ML-r2SCAN meta-GGA predicts that Ti15NbC4N12 (#82) has a reflectance (dip in reflectance) of 22.7 %. ML-r2SCAN meta-GGA gives Y12Al3In16Co2 (#115) a reflectance (dip in reflectance) of 52.6 %. ML-r2SCAN meta-GGA gives CaNiCuSi2 (#119) a reflectance (dip in reflectance) of 33.7 %. ML-r2SCAN meta-GGA gives Zr2TiPd9 (#123) a reflectance (dip in reflectance) of 57.9 %. ML-r2SCAN meta-GGA gives Cu5Sn2S7 (Cc) a reflectance (dip in reflectance) of 22.0 %. ML-r2SCAN meta-GGA gives Lu2Mn3Al5 (#187) a reflectance (dip in reflectance) of 46.7 %. ML-r2SCAN meta-GGA predicts that Zr2Se2S (#8) has a reflectance (dip in reflectance) of 22.2 %. ML-r2SCAN meta-GGA gives Cr3Rh5 (Cmmm) a reflectance (dip in reflectance) of 62.8 %. ML-r2SCAN meta-GGA predicts that BaAgCuGa (#160) has a reflectance (dip in reflectance) of 30.8 %. ML-r2SCAN meta-GGA predicts that BaZnSi2 (#11) has a reflectance (dip in reflectance) of 45.2 %. ML-r2SCAN meta-GGA predicts that PdTa4Ru5 (#123) has a reflectance (dip in reflectance) of 52.5 %. ML-r2SCAN meta-GGA gives Sc4RhPt2In (#166) a reflectance (dip in reflectance) of 30.3 %. ML-r2SCAN meta-GGA gives RhAuIn2 (#123) a reflectance (dip in reflectance) of 48.1 %. ML-r2SCAN meta-GGA predicts that WPt2 (#227) has a reflectance (dip in reflectance) of 56.6 %. ML-r2SCAN meta-GGA predicts that La10YMgAg5Rh4 (#194) has a reflectance (dip in reflectance) of 45.2 %. ML-r2SCAN+rVV10 predicts that La4P2S (R-3m) has a reflectance (dip in reflectance) of 19.4 %. ML-r2SCAN meta-GGA gives La2MgGa7 (#59) a reflectance (dip in reflectance) of 57.1 %. ML-r2SCAN meta-GGA predicts that Mg2LaFe2 (C2/m) has a reflectance (dip in reflectance) of 52.6 %. ML-r2SCAN meta-GGA predicts that Sc2MgN4Zn (R-3m) has a reflectance (dip in reflectance) of 11.6 %. ML-r2SCAN+rVV10 gives Ca2PdCu (#160) a reflectance (dip in reflectance) of 41.1 %. ML-r2SCAN meta-GGA predicts that Sc3AsB (#221) has a reflectance (dip in reflectance) of 37.1 %. ML-r2SCAN meta-GGA predicts that Sc3AgAs (#140) has a reflectance (dip in reflectance) of 35.1 %. ML-r2SCAN meta-GGA predicts that Ac2PTe (#194) has a reflectance (dip in reflectance) of 13.8 %. ML-r2SCAN meta-GGA gives NbPd12In3 (P4/mmm) a reflectance (dip in reflectance) of 57.9 %. ML-r2SCAN meta-GGA predicts that YPd2As2 (#139) has a reflectance (dip in reflectance) of 43.0 %. ML-r2SCAN meta-GGA gives Tb3ZrIn6Si2Rh5 (#8) a reflectance (dip in reflectance) of 46.6 %. ML-r2SCAN meta-GGA gives BaPd8As4 (I4mm) a reflectance (dip in reflectance) of 39.8 %. ML-r2SCAN meta-GGA predicts that TiNiB4 (#65) has a reflectance (dip in reflectance) of 42.2 %. ML-r2SCAN meta-GGA predicts that Sc3NbTl3Sn2 (#189) has a reflectance (dip in reflectance) of 47.5 %. ML-r2SCAN+rVV10 predicts that Bi2RuSe (#99) has a reflectance (dip in reflectance) of 48.0 %. ML-r2SCAN meta-GGA gives La3Zn3Cu5Ru2 (#99) a reflectance (dip in reflectance) of 54.4 %. ML-r2SCAN meta-GGA predicts that La2CoAgN (#123) has a reflectance (dip in reflectance) of 46.3 %.